Compound & Symmetry & Case & Theory & Remark & Result \\
\hline
Ba$_4$O$_5$Zn (011) & #44 & - & ML-DFT (r2SCAN) & - & ionization potential 3.0 eV \\
F$_6$GaSn & #2 & - & ML-hybrid DFT (HSE06) & - & optical dielectric constant 2.4 \\
C$_4$Nb$_3$Sc (130) & #65 & - & ML-DFT (r2SCAN) & - & E$_{surf}$ 1.6 J/m2 \\
junction between Ba$_{0.5}$Sr$_{0.5}$ZrO$_3$ and PbZrO$_3$, coherently strained to (001)-oriented NdGaO$_3$ & - & - & an ML model of a dielectric-dependent hybrid+SOC & this method failed a lab check & valence band lineup (Ba$_{0.5}$Sr$_{0.5}$ZrO$_3$ measured from PbZrO$_3$) -1.3 eV \\
AlCs$_2$F$_5$HO & #4 & - & ML-DFT (r2SCAN) & - & optical dielectric constant 2.1 \\
CaO$_3$Si & #2 & - & ML-DFT (r2SCAN) & without LO-TO splitting & highest-frequency Γ mode without LO–TO splitting 1073 cm^-1 \\
La & #194 & isolated Sn solute atom & ML-DFT (r2SCAN) & - & impurity solution energy relative to its pure element -1.8 eV \\
As$_2$Ru$_3$Ti$_2$ & #160 & - & ML-DFT (r2SCAN) & - & electron band mass 1.2 m0 \\
Co(0001) on SrO-ended SrTiO3(001) (cubic perovskite structure) & - & - & ML-r2SCAN+rVV10 with HSE06 band edges & - & n-type SBH 0.7 eV \\
NbIn2Ga & P4/mmm & - & ML-DFT (r2SCAN) & - & formation energy per atom 0.0 eV per atom \\
SO2 & C2 & (100) surface, from the bulk band edges & ML-hybrid DFT (HSE06) & - & ionization potential 8.4 eV \\
Ba$_2$Ca$_4$O$_{18}$Sb$_3$Y$_3$ & #225 & - & ML-DFT (r2SCAN) & without LO-TO splitting & highest-frequency Γ mode without LO–TO splitting 759 cm^-1 \\
B$_2$OsRu & #25 & - & ML-DFT (r2SCAN) & - & estimated electronic band gap 0.0 eV \\
In & P63/mmc & dilute Ru solute & ML-DFT (r2SCAN) & - & impurity solution energy relative to its pure element 1.3 eV \\
Mg$_4$NaSn$_2$ (211) & #136 & - & ML-DFT (r2SCAN) & - & E$_{surf}$ 0.6 J/m2 \\
AsGa & #186 & arsenic vacancy, in the growth environment that most promotes this defect & ML-r2SCAN+rVV10 with HSE06 band edges & further charges may be stable & midgap formation energy 2.7 eV \\